Source of all values: a machine-learned model estimating the named method's output, not calculations or measurements. Some random noise has been added.

Within the ML-predicted r2SCAN approximation, the solute segregation energy (energy with the dopant at its preferred interface site less that with it in the semiconductor) for C on a host lattice site at the plane of contact between TaNi3 and Si(001) (remark: an idealized interface) takes the value -0.4 eV.
The ML-predicted HSE06 functional places the neutral binding energy (referenced to the two isolated neutral defects, positive if pairing is favoured) for germanium with interstitial Mn sitting right next to an extra Ta atom between lattice sites at 2.2 eV.
The value we adopt for the ML-predicted r2SCAN dopant segregation energy (best interface site relative to the semiconductor interior, negative if the interface is preferred) of Se at a site normally held by Si sitting between the LaOs2 (relaxed from COD 1537874) film and the Si(111) surface (remark: an idealized interface) is about -1.8 eV.
Estimated binding energy (cost of moving the two defects far apart, all species neutral) for an extra Cr atom on the monolayer with Sc at a site normally held by Mo as its nearest neighbour in monolayer MoS2 (ML-predicted HSE06): about 2.0 eV.
In this work, the interface segregation energy for Rh on Si(111) with the P_Si substitutional defect at the interface (remark: an idealized interface) at the ML-predicted r2SCAN level is -1.02 eV.
Note that the ML-predicted r2SCAN work of adhesion (energy per area to part the interface into relaxed surfaces, leaving the impurity where the energy is lower) for Al(001) in contact with C49-type TiSi2(001) across an interface containing a sheet density of 5.3e14 H atoms per cm² (remark: not checked against measurements) is about 1.58 J/m².
Our ML-predicted r2SCAN estimate of the work of separation for Cu(111) in contact with YB6(111) (calcium hexaboride structure) across an interface containing Al at 2.3 atoms per nm² (remark: not checked against measurements) is 1.78 J/m2.
For reference, the ML-predicted r2SCAN+rVV10 relaxed separation work (lower of the values for leaving the impurity on the film or on the substrate) for B-ended HfB2(0001) (aluminium diboride structure) coated with Bi(0001), with P impurities at 1.0e15 cm⁻² at the boundary (remark: this method has passed no lab check, and failed one on pairs that react) is 0.81 J/m2.
The entry for B occupying one Ge site next to Fe at an interstitial site in germanium (remark: all defects neutral) records the ML-predicted HSE06 pairwise binding energy as 1.5 eV.
Going by ML-predicted r2SCAN, the best-site segregation energy for an extra B atom between lattice sites located at the Ge(001)/NiGe boundary (remark: an idealized interface) should be -2.3 eV.
Turning to the product of one Zn atom in an interstitial position falling into a vacancy left by a missing Ge atom in quartz-type GeO2 (remark: all defects neutral), the ML-predicted HSE06 defect-pair binding energy amounts to 7.2 eV.
The ML-predicted r2SCAN number for the bulk-to-interface transfer energy (dopant energy at the best interface site minus that in the semiconductor) of the H interstitial at the plane of contact between Bi and Si(111) (remark: an idealized interface) is -1.3 eV.
As for TiN(001) on anti-CdI2-type Ta2C(01-12) with P at 5.9 atoms per nm² between them (remark: this method has passed no lab check, and failed one on pairs that react), the work of separation (relaxed separated slabs minus the joined interface, per unit area, with the impurity on its preferred side) with ML-predicted r2SCAN+rVV10 comes out at 0.9 J/m².
As for the La(111)/Al-ended Ti3AlC2(0001) (312 MAX structure) interface after the addition of 11.4 atoms of H per square nanometre (remark: not checked against measurements), the relaxed interfacial work of separation with ML-predicted r2SCAN comes out at 1.70 J/m².
Using ML-predicted HSE06, we find that the neutral-pair binding energy (positive when the pair is more stable than its separate neutral parts) for Cd on the Ga sublattice next to the O-on-Sb substitution in GaSb is about 1.7 eV.
For a film of CuZn(110) on CuAl2-type Ni2B(101) with an amount of O equivalent to 1/4 ML at the interface (remark: this method has passed no lab check, and failed one on pairs that react), the relaxed film-substrate work of separation at the ML-predicted r2SCAN+rVV10 level of theory is 2.34 J/m2.
